# Values estimated by a neural network for real and hypothetical materials

At the ML-r2SCAN+rVV10 level, InTl₃Th₄Li₄Cl₂₄ (P3̄1c) shows a hole effective mass of 6 m_0.
At the ML model of a dielectric-dependent hybrid + spin-orbit coupling level, PbSn0.25Ti0.75O3/LaScO3 on PrScO3(001) (remark: this method failed a lab check) shows a conduction band offset ΔEc (positive if lower in PbSn₀.₂₅Ti₀.₇₅O₃) of 2.8 eV.
According to ML-r2SCAN+rVV10, amorphous Hf74Al26 oxynitride with 38% N (remark: a learned potential made the glass) has an energy of formation ΔEf of -2.8 eV/atom.
At the ML-RPBE level, a Zn₂AuScGe(103) slab (I4mm) shows an E_ads of OH (RPBE) of -1.0 eV.
At the ML-DFT-r2SCAN level, digallium pentatelluride (Ga₂Te₅) (C2/m) (at 300 K) shows an isotopically pure κph of 2.5 W/m-K.
According to ML-r2SCAN+U+rVV10, MgMoO4 (C2/m) has an estimated energy band gap of 4.2 eV.
According to ML-r2SCAN with hybrid band edges, the Sm₂Ba₂O₇/single-layer MoS₂ interface (remark: a learned potential made the glass; this method failed a lab check; 4f levels left out) has a conduction band offset ΔEc (positive if lower in MoS₂) of 3.4 eV.
At the ML-DFT-r2SCAN level, ZrMgSe₂ (P6₃/mmc) shows a conduction-band effective mass of 0.5 m_0.
According to ML-DFT (LDA), a CoV₂Hf(001) slab (P4/nmm) has a work function Φ of 3.8 eV.
At the ML-r2SCAN+rVV10 with HSE06 band edges level, a Zn (0001)/Bi₂Se₃O₁₀ (110) stack (remark: this method failed a lab check) shows an n-SBH of 1.0 eV.
According to ML-DFT-r2SCAN, zinc selenogallate (ZnGa₂Se₄) (I4̄) has an isotopically pure average lattice thermal conductivity at 300 K (r2SCAN, BTE) of 9 W/m-K.
At the ML-DFT-r2SCAN level, Al₂₀Ti₂Y (R3) shows a ΔEf of -0.2 eV/atom.
At the ML-DFT-r2SCAN level, an YSbO₄(010) slab (P2₁/c) (from the bulk band edges) shows an E_vac − E_VBM of 7.5 eV.
At the ML-DFT-r2SCAN level, the (111) surface of VFe2Pd9 (P4/mmm) shows a γ_surf of 1.9 J m-2.
At the ML-r2SCAN+rVV10 level, PaRbSCl₄ (P1) shows a conduction-band effective mass of 31 m_0.
According to ML-DFT-r2SCAN, W₅ZrSi (P6₃/mmc) has a ΔEf of -0.1 eV/atom.
At the ML-r2SCAN+rVV10 with HSE06 band edges level, a TiGe₂ (010)/PbClF (001) stack (remark: this method failed a lab check) shows an n-SBH of 0.8 eV.
At the ML model of a dielectric-dependent hybrid + spin-orbit coupling level, the Ba₀.₅Ca₀.₅Sn₀.₅Ti₀.₅O₃–KTaₓNb₁₋ₓO₃ (x = 0.75) heterointerface on Ba₀.₅Sr₀.₅TiO₃(001) (remark: this method failed a lab check) shows a conduction band offset ΔEc (positive if lower in Ba₀.₅Ca₀.₅Sn₀.₅Ti₀.₅O₃) of -1.4 eV.
According to ML-r2SCAN with HSE06 band edges, a vanadium atom occupying a Ni lattice site in double half-Heusler InNi₂Ti₂Sb (remark: further charges may be stable) has a trap level Et − Ev (0/−1) of 0.5 eV.
At the ML-r2SCAN+rVV10 level, amorphous IGTO (Ga:In:Sn = 67:18:15) (remark: a learned potential made the glass) shows an energy of formation ΔEf of -1.9 eV/atom.
According to ML-r2SCAN+rVV10, amorphous Sn56Sb44 oxide (remark: a learned potential made the glass) has a mass density ρm of 6.2 g/cm3.
At the ML-r2SCAN+rVV10 with HSE06 band edges level, cubic GeTe (110) on a CdZnTe₂ (100) [zincblende (110)] substrate shows a valence band offset ΔEv (positive if lower in CdZnTe₂) of 0.8 eV.
At the ML-HSE06 with spin-orbit coupling where it matters, averaged at 300 K, over all directions level, anti-Ruddlesden-Popper Ca₄P₂O shows an average effective mass of holes with the HSE06 hybrid functional of 0.8 m_0.
According to ML-DFT-HSE06, SrGeTe₂ (R3m) has an electronic contribution to the dielectric constant of 11.